ML estimates for materials that may not exist:

Calculations on Ba2SrO3 (space group Fddd) with ML-hybrid DFT (HSE06) yield an estimated least direct gap of 3.69 eV.